Surrogate-model predictions

| formula | symmetry | system | theory | remark | result |
|---|---|---|---|---|---|
| Al2O3 | C2/m | Cu migration by the interstitial mechanism, θ-phase, charge +2 | ML-predicted HSE06 hybrid DFT | - | migration barrier 0.32 eV |
| HfO2 | Pca21 | In on Hf's site next to Ta on Hf's site | ML-predicted HSE06 hybrid DFT | - | binding energy (positive if they attract) (In_Hf(-1) + Ta_Hf(0) → In_Hf–Ta_Hf(-1)) 0.08 eV |
| HfZrO$_4$ (hafnium zirconate) | Pc, monoclinic | Ag$_\text{Hf}$-Ti$_\text{Hf}$, alloy with ordered site occupancy | ML-HSE06 hybrid DFT | - | binding energy (positive if they attract) (Ag_Hf(0) + Ti_Hf(0) → Ag_Hf–Ti_Hf(0)) 0.37 eV |
| β-Ga2O3 | C2/m | Al on Ga's site next to K on Ga's site | ML-predicted HSE06 hybrid DFT | shallow levels aren't counted | transition level above valence band (0/-1) 1.44 eV |
| monoclinic zirconium(IV) oxide | P2$_1$/c, monoclinic | C$_\text{Zr}$-O$_\text{i}$ | ML-predicted HSE06 hybrid DFT | shallow levels aren't counted | transition level above valence band (+1/0) 1.41 eV |
| 4H-carborundum | - | Sc$_\text{C}$-V$_\text{C}$ | ML-HSE06 hybrid DFT | - | binding energy (positive if they attract) (Sc_C(-1) + v_C(0) → Sc_C–v_C(-1)) 2.33 eV |
| quartz (silicon(IV) oxide) | P3$_2$21, trigonal | As$_\text{Si}$-Ga$_\text{O}$ | ML-estimated HSE06 hybrid DFT | - | binding energy (positive if they attract) (As_Si(+1) + Ga_O(+2) → As_Si–Ga_O(+3)) 0.55 eV |
| rutile germanium(IV) oxide | - | Cd$_\text{Ge}$-Ga$_\text{Ge}$ | estimated HSE06 hybrid DFT | shallow levels aren't counted | transition level above valence band (-2/-3) 1.84 eV |